ML estimates:

With ML-HSE06 + spin-orbit coupling, we obtain for InAs0.3125P0.6875/In0.25Ga0.75As0.75Sb0.25 on InP(110) (remark: this method failed a lab check) a valence band offset of InAs0.3125P0.6875 with respect to In0.25Ga0.75As0.75Sb0.25 of -0.48 eV. Calculations on the InAs/GaAs0.125Sb0.875 interface, coherently strained to (001)-oriented InAs0.1875P0.8125 with ML-HSE06 + spin-orbit coupling (remark: this method failed a lab check) yield a valence band offset of InAs with respect to GaAs0.125Sb0.875 of -0.57 eV. Calculations on the In0.3125Al0.6875As0.3125P0.6875/In0.0625Al0.3125Ga0.625As0.5P0.5 interface, coherently strained to (110)-oriented Ge with ML-HSE06 + spin-orbit coupling (remark: this method failed a lab check) yield a valence band offset of In0.3125Al0.6875As0.3125P0.6875 with respect to In0.0625Al0.3125Ga0.625As0.5P0.5 of -0.29 eV. With ML-HSE06 + spin-orbit coupling, we obtain for the Zn0.375Mg0.625Se0.625Te0.375/In0.625Ga0.375As interface, coherently strained to (001)-oriented GaAs (remark: this method failed a lab check) a valence band offset of Zn0.375Mg0.625Se0.625Te0.375 with respect to In0.625Ga0.375As of -0.77 eV. Calculations on In0.0625Ga0.9375As/In0.6875Al0.3125P on InP(001) with ML-HSE06 + spin-orbit coupling (remark: this method failed a lab check) yield a valence band offset of In0.0625Ga0.9375As with respect to In0.6875Al0.3125P of 0.65 eV. Calculations on In0.125Ga0.875Sb/InAs0.75Sb0.25 on In0.125Al0.875Sb(001) with ML-HSE06 + spin-orbit coupling (remark: this method failed a lab check) yield a valence band offset of In0.125Ga0.875Sb with respect to InAs0.75Sb0.25 of 0.36 eV. Calculations on the In0.0625Al0.9375Sb/Al0.125Ga0.875Sb interface, coherently strained to (001)-oriented Al0.75Ga0.25Sb with ML-HSE06 + spin-orbit coupling (remark: this method failed a lab check) yield a valence band offset of In0.0625Al0.9375Sb with respect to Al0.125Ga0.875Sb of -0.38 eV. With ML-HSE06 + spin-orbit coupling, we obtain for the AlAs/Si0.84375Ge0.15625 interface, coherently strained to (001)-oriented GaP0.5625Sb0.4375 (remark: this method failed a lab check) a valence band offset of AlAs with respect to Si0.84375Ge0.15625 of -0.59 eV. Calculations on the In0.25Ga0.75Sb/In0.4375Ga0.5625As0.125Sb0.875 interface, coherently strained to (001)-oriented InAs0.625P0.375 with ML-HSE06 + spin-orbit coupling (remark: this method failed a lab check) yield a valence band offset of In0.25Ga0.75Sb with respect to In0.4375Ga0.5625As0.125Sb0.875 of 0.03 eV. With ML-HSE06 + spin-orbit coupling, we obtain for the GaAs0.25Sb0.75/In0.75Ga0.25As interface, coherently strained to (001)-oriented In0.5Al0.5As (remark: this method failed a lab check) a valence band offset of GaAs0.25Sb0.75 with respect to In0.75Ga0.25As of 0.56 eV. With ML-HSE06 + spin-orbit coupling, we obtain for the In0.625Ga0.375As/InAs0.25P0.75 interface, coherently strained to (110)-oriented InP (remark: this method failed a lab check) a valence band offset of In0.625Ga0.375As with respect to InAs0.25P0.75 of 0.31 eV. Calculations on the Si0.9375Ge0.0625/Si0.4375Ge0.5625 interface, coherently strained to (001)-oriented Si0.75Ge0.25 with ML-HSE06 + spin-orbit coupling (remark: this method failed a lab check) yield a valence band offset of Si0.9375Ge0.0625 with respect to Si0.4375Ge0.5625 of -0.43 eV. With ML-HSE06 + spin-orbit coupling, we obtain for the Zn0.875Cd0.125Se0.1875Te0.8125/In0.375Al0.625Sb interface, coherently strained to (110)-oriented GaSb (remark: this method failed a lab check) a valence band offset of Zn0.875Cd0.125Se0.1875Te0.8125 with respect to In0.375Al0.625Sb of -0.80 eV. With ML-HSE06 + spin-orbit coupling, we obtain for the HgS/Hg0.125Cd0.875Te interface, coherently strained to (001)-oriented In0.215Ga0.785As (remark: this method failed a lab check) a valence band offset of HgS with respect to Hg0.125Cd0.875Te of -1.06 eV. With ML-HSE06 + spin-orbit coupling, we obtain for the In0.3125Ga0.6875As0.0625Sb0.9375/In0.9375Al0.0625As interface, coherently strained to (001)-oriented AlAs0.3125Sb0.6875 (remark: this method failed a lab check) a valence band offset of In0.3125Ga0.6875As0.0625Sb0.9375 with respect to In0.9375Al0.0625As of 0.78 eV. Calculations on the Hg0.125Mg0.875S/GaAs interface, coherently strained to (001)-oriented InAs0.25P0.75 with ML-HSE06 + spin-orbit coupling (remark: this method failed a lab check) yield a valence band offset of Hg0.125Mg0.875S with respect to GaAs of -1.92 eV. With ML-HSE06 + spin-orbit coupling, we obtain for In0.5625Ga0.4375As/Hg0.375Zn0.625S0.0625Se0.9375 on InP(001) (remark: this method failed a lab check) a valence band offset of In0.5625Ga0.4375As with respect to Hg0.375Zn0.625S0.0625Se0.9375 of 0.52 eV. Calculations on In0.9375Ga0.0625As/Hg0.25Zn0.75Te on Zn0.75Cd0.25Te(001) with ML-HSE06 + spin-orbit coupling (remark: this method failed a lab check) yield a valence band offset of In0.9375Ga0.0625As with respect to Hg0.25Zn0.75Te of -0.01 eV. With ML-HSE06 + spin-orbit coupling, we obtain for the GaP0.75Sb0.25/GaAs0.625P0.375 interface, coherently strained to (001)-oriented GaP (remark: this method failed a lab check) a valence band offset of GaP0.75Sb0.25 with respect to GaAs0.625P0.375 of 0.31 eV. With ML-HSE06 + spin-orbit coupling, we obtain for the In0.1875Ga0.8125As0.6875P0.3125/Zn0.3125Cd0.6875S interface, coherently strained to (110)-oriented Zn0.875Mg0.125S (remark: this method failed a lab check) a valence band offset of In0.1875Ga0.8125As0.6875P0.3125 with respect to Zn0.3125Cd0.6875S of 1.46 eV. Calculations on the In0.3125Ga0.6875Sb/In0.125Al0.625Ga0.25Sb interface, coherently strained to (001)-oriented GaAs with ML-HSE06 + spin-orbit coupling (remark: this method failed a lab check) yield a valence band offset of In0.3125Ga0.6875Sb with respect to In0.125Al0.625Ga0.25Sb of 0.35 eV. Calculations on the AlP/In0.125Al0.375Ga0.5P interface, coherently strained to (001)-oriented GaAs with ML-HSE06 + spin-orbit coupling (remark: this method failed a lab check) yield a valence band offset of AlP with respect to In0.125Al0.375Ga0.5P of -0.34 eV. With ML-HSE06 + spin-orbit coupling, we obtain for the Si0.4375Ge0.5625/Si0.34375Ge0.65625 interface, coherently strained to (001)-oriented Si (remark: this method failed a lab check) a valence band offset of Si0.4375Ge0.5625 with respect to Si0.34375Ge0.65625 of -0.10 eV. With ML-HSE06 + spin-orbit coupling, we obtain for the In0.125Ga0.875As0.125Sb0.875/AlSb interface, coherently strained to (001)-oriented In0.125Al0.875Sb (remark: this method failed a lab check) a valence band offset of In0.125Ga0.875As0.125Sb0.875 with respect to AlSb of 0.48 eV. With ML-HSE06 + spin-orbit coupling, we obtain for Ge0.9375Sn0.0625/AlAs0.75P0.25 on GaAs(001) (remark: this method failed a lab check) a valence band offset of Ge0.9375Sn0.0625 with respect to AlAs0.75P0.25 of 1.46 eV. Calculations on ZnSe0.75Te0.25/Al0.625Ga0.375As0.6875Sb0.3125 on In0.375Al0.625As(001) with ML-HSE06 + spin-orbit coupling (remark: this method failed a lab check) yield a valence band offset of ZnSe0.75Te0.25 with respect to Al0.625Ga0.375As0.6875Sb0.3125 of -0.62 eV. With ML-HSE06 + spin-orbit coupling, we obtain for the Hg0.5Cd0.25Mg0.25Se/AlAs interface, coherently strained to (001)-oriented InP (remark: this method failed a lab check) a valence band offset of Hg0.5Cd0.25Mg0.25Se with respect to AlAs of -0.25 eV. With ML-HSE06 + spin-orbit coupling, we obtain for GaN/In0.0625Al0.25Ga0.6875N on AlN(0001) (remark: this method failed a lab check) a valence band offset of GaN with respect to In0.0625Al0.25Ga0.6875N of 0.08 eV. With ML-HSE06 + spin-orbit coupling, we obtain for the Si0.625Ge0.375/Si0.875Ge0.125 interface, coherently strained to (001)-oriented Si0.71875Ge0.28125 (remark: this method failed a lab check) a valence band offset of Si0.625Ge0.375 with respect to Si0.875Ge0.125 of 0.19 eV. Calculations on In0.6875Al0.3125P0.8125Sb0.1875/In0.5625Al0.4375As0.125P0.875 on GaP(001) with ML-HSE06 + spin-orbit coupling (remark: this method failed a lab check) yield a valence band offset of In0.6875Al0.3125P0.8125Sb0.1875 with respect to In0.5625Al0.4375As0.125P0.875 of 0.68 eV. With ML-HSE06 + spin-orbit coupling, we obtain for the GaN/In0.875Ga0.125As interface, coherently strained to (001)-oriented InP0.6875Sb0.3125 (remark: this method failed a lab check) a valence band offset of GaN with respect to In0.875Ga0.125As of -0.39 eV. Calculations on the Zn0.9375Cd0.0625S0.6875Te0.3125/In0.4375Al0.5625As interface, coherently strained to (001)-oriented In0.6875Ga0.3125P with ML-HSE06 + spin-orbit coupling (remark: this method failed a lab check) yield a valence band offset of Zn0.9375Cd0.0625S0.6875Te0.3125 with respect to In0.4375Al0.5625As of -0.32 eV.